ML estimates for real and hypothetical materials (not first-principles results)

At the ML-r²SCAN level, the Rh3Ca/amorphous zirconia interface (remark: a learned potential made the glass) shows an unrelaxed W_ad of 2.7 J m⁻². According to ML-r²SCAN, the crystalline Rh3MoN4/amorphous hafnium silicate interface (remark: a learned potential made the glass) has an unrelaxed W_ad of 1.1 J m⁻². According to ML-r²SCAN, Ir3Si on amorphous HfSiO4 (remark: a learned potential made the glass) has an unrelaxed W_ad of 1.0 J m⁻². According to ML-r²SCAN, the rhenium/amorphous hafnium oxide interface, interfacial oxygen 7 nm⁻² (remark: a learned potential made the glass) has an unrelaxed W_ad of 2.4 J m⁻². At the ML-r²SCAN level, the W3Hf/amorphous alumina interface, interfacial oxygen 4.5 nm⁻² (remark: a learned potential made the glass) shows an unrelaxed W_ad of 2.6 J m⁻². At the ML-r²SCAN level, crystalline V3MoN4 on amorphous Al2O3 (remark: a learned potential made the glass) shows an unrelaxed W_ad of 1.3 J m⁻². At the ML-r²SCAN level, the W3Ag/amorphous zirconia interface (remark: a learned potential made the glass) shows an unrelaxed W_ad of 1.6 J m⁻². According to ML-r²SCAN, the crystalline vanadium nitride/amorphous hafnium oxide interface (remark: a learned potential made the glass) has an unrelaxed W_ad of 1.8 J m⁻².